According to ML-r2SCAN, intermetallic ScRh3In2 (space group R-3c) has a heat of formation of -0.73 eV per atom.

At the ML-r²SCAN+rVV10 level, a two-layer BiS2 slab (remark: this method failed a lab check) shows an energy per unit area required to separate the layers of 0.374 J/m².

According to ML-r2SCAN, intermetallic YbLaPt (space group Pnma) has a bulk elastic modulus of 57 GPa.

According to ML-RPBE, the (0001) face of sodium calcium oxide Na4Ca2O (space group P-3m1) has an Ead of Cl using RPBE of -2.12 eV.

At the ML-r²SCAN+rVV10 level, AlSbTeS glass (atomic ratio Al:Sb:Te:S = 52:9:20:19) (remark: a learned potential made the glass) shows an E-modulus of 50.5 GPa.

At the ML-r2SCAN level, one zirconium and one rhodium atom with their lattice sites swapped in intermetallic RhZr2 (space group Cmcm) (charge: 0) shows a formation energy of a close antisite pair of 1.88 eV.

At the ML-r2SCAN level, Ru2B2N (space group P63/mmc) shows a heat of formation of -0.32 eV per atom.

According to ML-r2SCAN, the (101) face of indium rhodium arsenide InRhAs (space group Pnma) has a WF of 4.37 eV.

At the ML-HSE06 level, RbAg15Ga16Se24Te8 (space group P1) shows a heat of formation of -0.56 eV per atom.

At the ML-r2SCAN level, one molybdenum and one hafnium atom with their lattice sites swapped in Hf8AlGa3Mo2Rh (space group C2/m) (charge: 0) shows a formation energy of a close antisite pair of 0.52 eV.

At the ML-HSE06 level, As3Rh2O10F11 (space group P1) shows a high-frequency dielectric constant of 3.12.

According to ML-r²SCAN+rVV10 with HSE06 band edges, PrHg (100) [Pm-3m] on top of KLuS2 (10-11) [R-3m] (remark: this method failed a lab check; 4f levels left out) has an n-type Schottky barrier of 0.23 eV.